According to ML-r2SCAN+rVV10, Sr$_{6}$AsSe$_{5}$ (C2/m, #12) has a predicted band gap in the presence of spin-orbit coupling of 0.01 eV.